Formula & Space group & Functional & Remark & Highest optical phonon frequency at Γ [cm⁻¹] \\
\hline
AgBa2AlS4 & P2_1/m, monoclinic & ML-r2SCAN+rVV10 & without LO-TO splitting & 471 \\
MnCo10Ga9 & I4/m, tetragonal & ML-DFT (r2SCAN) & without LO-TO splitting & 276 \\
Cs2SrSiO4 & P2_1/m, monoclinic & ML-DFT (r2SCAN) & without LO-TO splitting & 916 \\
BaCoO2 & P3121 & ML-r2SCAN+U & without LO-TO splitting & 636 \\
Mn2GeTe2As & Fdd2, orthorhombic & ML-HSEsol & without LO-TO splitting & 247 \\
SrMgMo3O8 & P6_3mc, hexagonal & ML-r2SCAN+U & without LO-TO splitting & 772 \\
magnesium indium telluride & I-4, tetragonal & ML-r2SCAN+rVV10 & without LO-TO splitting & 247 \\
CaLaCuCrO6 & Pc, monoclinic & ML-r2SCAN+U & without LO-TO splitting & 721 \\
CsLi6TaO6 & R-3m, rhombohedral & ML-hybrid DFT (HSE06) & without LO-TO splitting & 748 \\
PbMnI4 & C2/m & ML-r2SCAN+U & without LO-TO splitting & 158 \\
Sr2NbWN5 & Cmc2_1, orthorhombic & ML-DFT (r2SCAN) & without LO-TO splitting & 955 \\
Ba2SrSi6B3Se3 & P2_1/c, monoclinic & ML-r2SCAN+rVV10 & without LO-TO splitting & 772 \\